| compound | symmetry | system | theory | remark | result |
|---|---|---|---|---|---|
| rhombohedral Ni8TiSc3 | R3m | Ni vacancy hopping, path: the easiest | ML-r2SCAN on a learned potential's paths | - | migration barrier 1.11 eV |
| amorphous SiO2/HfO2 with a mixed-oxide dipole layer (75% Bi, 25% La) | - | - | ML-r2SCAN | a learned potential made the glass; this method failed a lab check; the HfO2 is largely crystalline | threshold shift -0.712 V |
| film of orthorhombic ZnSb(010) on tetragonal BaO2(001) | - | - | ML-r2SCAN+rVV10 with HSE06 band edges | - | valence offset (film less substrate) 1.78 eV |
| SrHf0.5Sn0.5O3/BiAl0.25Sc0.75O3 heterojunction on GdScO3(001) | - | - | an ML model of a dielectric-dependent hybrid+SOC | this method failed a lab check | electron barrier from the first layer into the second -1.97 eV |
| Sc(0001)/Zr-terminated SrZrO3(101) | - | - | ML-r2SCAN+rVV10 with HSE06 band edges | - | electron barrier 0.78 eV |
| monoclinic MoTiCrO8(10-1) slab | P21/m | - | ML-r2SCAN+rVV10 | - | ionization energy 8.52 eV |
| a-AsSe (atomic ratio As:Se = 13:87) | - | - | ML-r2SCAN+D3 | a learned potential made the glass | formation energy 0.06 eV/atom |
| cubic PdSiF6(111) slab | Fm-3m | from the bulk band edges | ML-HSE06 | - | ionization energy 10.20 eV |
| tetragonal Cu4Pt8Y(103) slab | I4/mmm | - | ML-r2SCAN | - | work function 4.81 eV |
| HfIrSiTe6 | Pmn21 | neutral Te vacancy, Te-rich | ML-r2SCAN | - | formation energy 1.07 eV |
| tetragonal GaHfGeSi(111) slab | I-4m2 | - | ML-r2SCAN | - | surface energy 1.02 J/m2 |
| cubic Ga2ZnS4 | Fd-3m | - | ML-r2SCAN | - | hole mass 0.94 m_e |
| rhombohedral Ba3P2O8 | R-3m | F_O, growth conditions most conducive to defect formation | ML-r2SCAN with HSE06 band edges | further charges may be stable | formation energy with Fermi level in mid gap 1.16 eV |
| monoclinic MoTiNiO6(132) slab | Cm | from the bulk band edges | ML-HSE06 | - | ionization energy 8.32 eV |
| a-Al25.4Y9.9Sc2.8Si1.6O60.3 | - | - | ML-r2SCAN | a learned potential made the glass | estimated gap with tail states 4.27 eV |
| tetragonal Ru7SnTi12O40 | P42/mnm | - | ML-r2SCAN+U | - | bulk modulus 244 GPa |
| Bi-II | - | dilute Sc dopant | ML-r2SCAN+rVV10 | - | heat of solution from its element -0.58 eV |
| tetragonal InNiGe | P4/mmm | - | ML-PBEsol | - | shear modulus 40.7 GPa |
| amorphous SiO2/HfO2 with an oxide layer of 75% Sn and 25% Ti | - | - | ML-r2SCAN | a learned potential made the glass; this method failed a lab check; the HfO2 is largely crystalline | threshold shift -0.071 V |
| orthorhombic Mg2O3 | Fdd2 | - | ML-HSE06, on the structure from r2SCAN | - | electronic permittivity in HSE06 2.85 |
| monoclinic ordered AgBSe1.5S0.5(10-1) slab | C2 | - | ML-r2SCAN+rVV10 | - | surface energy 0.42 J/m2 |
| triclinic MoZnBe2BaO7 | P1 | - | ML-HSE06 | - | estimated band gap 4.19 eV |
| thallium in silver at 600 K | - | - | ML-r2SCAN | - | free energy of segregation to grain boundaries -0.24 eV |
| amorphous Sc75Se25 oxynitride with 5% N | - | - | ML-r2SCAN | a learned potential made the glass | estimated gap with tail states 3.23 eV |